Surrogate-model predictions

chromium monoboride (021) [Cmcm]/Ta2Ni(110) [I4/mcm] interface | surrogate r²SCAN+rVV10 | ideal work of separation: 7.14 J/m2
barium zinc oxysulfide (001) [Cmcm]/zirconium molybdate (20-1) [C2/c] interface | surrogate r²SCAN+rVV10 | ideal work of separation: 0.82 J/m2
P63/mmc AuSn(10-10) on P63/mmc Ta2GaC(0001) | surrogate r²SCAN+rVV10 | ideal work of separation: 3.18 J/m2
P4/mmm NbIr(101) on P-3m1 MgBr2(0001) | surrogate r²SCAN+rVV10 (remark: this method failed a lab check: work of separation) | ideal work of separation: 0.4 J/m2
yttrium diboride (11-20) [P6/mmm]/Bi2Te2Se(0001) [R-3m] interface | surrogate r²SCAN+rVV10 (remark: this method failed a lab check: work of separation) | ideal work of separation: 1.27 J/m2
TaRu(111) [P4/mmm]/nickel monoaluminide (110) [Pm-3m] interface | surrogate r²SCAN+rVV10 | ideal work of separation: 4.17 J/m2
silver(100) [Fm-3m]/bismuth oxyiodide (001) [P4/nmm] interface | surrogate r²SCAN+rVV10 (remark: this method failed a lab check: work of separation) | ideal work of separation: 0.51 J/m2
Y5Ge3(10-10) [P6_3/mcm]/iron monosilicide (110) [P2_13] interface | surrogate r²SCAN+rVV10 (remark: this method failed a lab check: work of separation) | ideal work of separation: 3.27 J/m2
Im-3m Mo(100) on Fm-3m Li2O(111) | surrogate r²SCAN+rVV10 (remark: this method failed a lab check: work of separation) | ideal work of separation: 1.04 J/m2
pentatungsten trisilicide (100) [I4/mcm]/hafnium(10-10) [P6_3/mmc] interface | surrogate r²SCAN+rVV10 | ideal work of separation: 4.12 J/m2
Ta3AlC2(0001) [P6_3/mmc]/TcP3(100) [Pnma] interface | surrogate r²SCAN+rVV10 (remark: this method failed a lab check: work of separation) | ideal work of separation: 4.95 J/m2
Ir3Si4(100) [Pnma]/Pd7Se2(001) [P2_1/c] interface | surrogate r²SCAN+rVV10 | ideal work of separation: 3.69 J/m2
CuAl(11-2) [C2/m]/silver indium sulfide (101) [I-42d] interface | surrogate r²SCAN+rVV10 (remark: this method failed a lab check: work of separation) | ideal work of separation: 1.39 J/m2
iron monoboride (001) [Pnma]/magnesium(10-10) [P6_3/mmc] interface | surrogate r²SCAN+rVV10 | ideal work of separation: 2.18 J/m2
Fm-3m Fe3Al(100) on C2/m Ni3Sn4(001) | surrogate r²SCAN+rVV10 | ideal work of separation: 3.72 J/m2
C2/m CuAl(001) on Fm-3m Li2Te(111) | surrogate r²SCAN+rVV10 (remark: this method failed a lab check: work of separation) | ideal work of separation: 1.03 J/m2
molybdenum disilicide (001) [I4/mmm]/cobalt monosilicide (100) [P2_13] interface | surrogate r²SCAN+rVV10 | ideal work of separation: 3.93 J/m2
Fddd TiSi2(111) on P-3m1 BaMg2P2(0001) | surrogate r²SCAN+rVV10 (remark: this method failed a lab check: work of separation) | ideal work of separation: 1.13 J/m2
YPt2(110) [Fd-3m]/NdZn(110) [Pm-3m] interface | surrogate r²SCAN+rVV10 | ideal work of separation: 3.06 J/m2
Nb3S4(11-20) [P6_3/m]/MgAu(100) [Pm-3m] interface | surrogate r²SCAN+rVV10 | ideal work of separation: 1.37 J/m2
sodium(110) [Im-3m]/carbon(111) [Fd-3m] interface | surrogate r²SCAN+rVV10 (remark: this method failed a lab check: work of separation) | ideal work of separation: 1.57 J/m2
TiW(111) [Fd-3m] [bcc (111)]/dirhodium phosphide (111) [Fm-3m] interface | surrogate r²SCAN+rVV10 | ideal work of separation: 5.19 J/m2
yttrium monosilicide (010) [Cmcm]/lead chlorofluoride (001) [P4/nmm] interface | surrogate r²SCAN+rVV10 (remark: this method failed a lab check: work of separation) | ideal work of separation: 0.93 J/m2
SrSn(010) [Cmcm]/Nb2Se(001) [C2/m] interface | surrogate r²SCAN+rVV10 | ideal work of separation: 0.86 J/m2